CdPt7 (Fm-3m) by ML-r2SCAN meta-GGA -> elastic anisotropy index Aᵁ 0.31
CaAgCuF2 (Imm2) by ML-r2SCAN meta-GGA -> product of resistivity and electron mean free path along the most favourable axis 17.7 ×10⁻¹⁶ Ω m²
Fe3ZnOs4 (P4/mmm) by ML-r2SCAN meta-GGA -> C44 171.4 GPa
glassy SiOH (atomic ratio Si:O:H = 60:8:32, density 1.941 g/cm³) by ML-r2SCAN+rVV10 (remark: a learned potential made the glass) -> mean bond distance 2.252 Å
HgNaSBr (Pmma) by ML-r2SCAN+rVV10 -> net magnetization 0.000 μB/atom
In2Ta (I4/mcm) by ML-r2SCAN meta-GGA -> real part of the dielectric function at 633 nm 4.5
Si20Sb9P30Au6 (P21/m) by ML-r2SCAN with spin–orbit coupling -> k-linear conduction-band spin-splitting coefficient 0.0000 eV Å
LiScS2 (Pnma) by ML-r2SCANh -> average volume per atom 18.9 Å^3/atom
ordered PdSe0.5S0.5 (P-4m2) by ML-r2SCAN shifted to the HSE06 gap -> birefringence (λ = 589 nm) 0.95
Sr2Zn3GaFe2Pd14 (C2/m) by ML-r2SCAN meta-GGA -> optical absorption per unit volume of a small spherical particle in water between 700 and 1350 nm 4.76 μm²/μm³
Fm-3m SnF3(111) on Imm2 SrSi6N8(010) by ML-r2SCAN+rVV10 with HSE06 band edges -> conduction band offset of SnF3 with respect to SrSi6N8 -1.47 eV
BiRh2 (I4/mmm) by ML-r2SCAN meta-GGA -> lowest of the three principal unscreened plasma energies 3.66 eV
MnMgErRb3O6 (Pm) by ML-r2SCAN meta-GGA -> largest thickness-shear coupling k² 0.5 %
Ag(111)/RbI(100) Schottky contact, fit 3 by ML-r2SCAN+rVV10 with HSE06 band edges (remark: this method failed a lab check) -> p-type Schottky barrier 2.78 eV
Cu5Ca6PS7 (P63/mmc) by ML-r2SCAN meta-GGA -> negative ratio of transverse to axial strain 0.248
Mg11Cu2S12 (P-3m1) by ML-r2SCAN+rVV10 -> electron mass m* in the basal (ab) plane 0.36 m₀
MgBeS2 (Pna21), interstitial Be, in the growth that favours it most by ML-r2SCAN with HSE06 band edges (remark: further charges may be stable) -> energy of formation for net charge +2 with the electron chemical potential at the VBM -2.87 eV
Cu2SiZr (P4/m) by ML-r2SCAN meta-GGA -> lowest of the three principal unscreened plasma energies 3.19 eV
Ni2PtSr3 (Pnma) by ML-r2SCAN meta-GGA -> maximum plasma energy ħω_p 2.26 eV
Ba5Mn30Ga2Co9Rh4 (P21/m) by ML-r2SCAN meta-GGA -> D(E_F) 0.541 per eV per atom
LiN3 (C2/m), Zn on Li's site, in the growth that favours it most by ML-r2SCAN with HSE06 band edges (remark: further charges may be stable) -> energy of formation for net charge 0 with the electron chemical potential at the VBM 2.38 eV
Pb3S2O8 (P21/c) by ML-r2SCAN meta-GGA -> Young's modulus of elasticity 52 GPa
CaBiO(BO3) (Pnma) by ML-r2SCAN meta-GGA -> phonon zero-point energy E_ZP 80 meV/atom
AlFrH2 (Cmcm) by ML-r2SCAN meta-GGA -> m_dh* 1.24 m₀